Learned estimates of DFT results for real and hypothetical materials (not first-principles results):

We ran an ML model of a dielectric-dependent hybrid + SOC on SrZr0.25Ge0.75O3/PbTiO3 on LaAlO3(001) (remark: this method failed a lab check) and found that its electron barrier from the first layer into the second is -1.2 eV.
We ran an ML model of a dielectric-dependent hybrid + SOC on PbHfO3/SrSnO3 on LaLuO3(001) (remark: this method failed a lab check) and found that its electron barrier from the first layer into the second is -0.8 eV.
When the junction between SrSnO3 and Sr0.5Pb0.5ZrO3, strained to SrHf0.5Sn0.5O3 (001) is calculated with an ML model of a dielectric-dependent hybrid + SOC (remark: this method failed a lab check), the electron barrier from the first layer into the second is 1.5 eV.
We ran an ML model of a dielectric-dependent hybrid + SOC on the junction between PbSnO3 and AgNbO3, strained to LaAlO3 (001) (remark: this method failed a lab check) and found that its electron barrier from the first layer into the second is -0.8 eV.